Rough figures, taken from calculations and perturbed at random.

The predicted free energy of segregation to grain boundaries for iridium in platinum at 450 K, using approximate r2SCAN, is 0.2 eV.
For reference, the approximate HSE06 binding energy (positive if they attract) (between neutral defects) for oxygen-site fluorine next to hafnium-site yttrium (F_O–Y_Hf) in monoclinic HfO2 (P2_1/c, no. 14) is 6.66 eV.
For tin-site antimony next to tin-site zinc (Sb_Sn–Zn_Sn) in tetragonal rutile SnO2, the approximate r2SCAN binding energy (positive if they attract) (Sb_Sn(+1) + Zn_Sn(-1) → Sb_Sn–Zn_Sn(0)) is about 0.8 eV.
Going by approximate LDA (VASP, on a learned potential's structure, mesh ang: 45), the segregation energy per defect for a Σ9(114) grain boundary in Mo, second form, with its roomy atom taken out and its tight atom taken out should be -3.1 eV.
In this work, the transition level below conduction band (0/-1) for gallium-site manganese next to the gallium vacancy (Mn_Ga–V_Ga) in wurtzite GaN (P6_3mc, no. 186) at the approximate HSE06 level is 1.9 eV.
Based on approximate r2SCAN, the upper bound on the migration barrier (in all three dimensions) for Mn migration by the interstitial mechanism in Al2O3 (C2/m, θ-phase, charge +2, unpaired electrons: 5) is estimated at about 1.80 eV.
Next is oxygen-site nitrogen next to germanium-site silicon (N_O–Si_Ge) in quartz-type GeO2, where approximate r2SCAN puts the lowest energy found relative to the nearest pair (charge -1, 3.39 Å apart) at about -0.5 eV.
Within the approximate r2SCAN with HSE06 band edges approximation, the electron barrier for RuGa on AlGaSb2(110) (remark: this method failed its lab check) takes the value about 0.42 eV.
The short answer is that the approximate HSE06 binding energy (positive if they attract) (Al_Si(0) + Be_Si(0) → Al_Si–Be_Si(0)) for silicon-site aluminum next to silicon-site beryllium (Al_Si–Be_Si) in 4H-SiC is about 0.3 eV.
Q: What is the approximate HSE06 transition level below conduction band (+1/0) for nitrogen-site carbon next to nitrogen-site oxygen (C_N–O_N) in beta-Si3N4? A: about 4.39 eV.
Turning to Hf on In's site next to N on O's site in bixbyite In2O3 (Ia-3) (remark: Hf_In–N_O(+5) has rearranged away from the named sites; Hf_In–N_O(+5) may not be converged; N_O(+5) may not be converged), the approximate HSE06 binding energy (positive if they attract) (Fermi level at the host's own trapped hole's level) amounts to about -2.1 eV.
Within the approximate HSE06 approximation, the top of the highest hop in which the guest moves for Ga migration by the vacancy mechanism in SiC (P63mc, 4H, on Si's site, paired with a vacancy of Si, charge -2, unpaired electrons: 3) (remark: The lowest form has the vacancy as far from the guest as the definition allows, so they may repel, and be kept together only by the definition; At the lowest form or the saddle a carrier is only weakly bound, and spreads over much of the supercell; If the spin changes on the way, to 1 unpaired electrons, the barrier in r2SCAN could be as low as 3.64 eV; If the spin changes on the way, to 1 unpaired electrons, the barrier in HSE06 could be as low as 3.52 eV) takes the value about 2.72 eV.
Turning to Ru migration by the interstitial mechanism in In2O3 (Ia-3, bixbyite, charge +2) (remark: At the highest saddle the closed shell isn't the lowest electronic state; If the spin changes on the way, to 2 unpaired electrons, the barrier in r2SCAN could be as low as 2.16 eV), the approximate r2SCAN migration barrier (in all three dimensions) amounts to 2.74 eV.
Turning to aluminum-site titanium next to aluminum-site zirconium (Ti_Al–Zr_Al) in wurtzite AlN (P6_3mc, no. 186), the approximate HSE06 transition level below conduction band (+1/0) amounts to about 1.84 eV.
In this work, the transition level above valence band (0/-1) for arsenic-site silicon next to arsenic-site silicon (Si_As–Si_As) in zinc-blende GaAs at the approximate HSE06 level is about 0.43 eV.
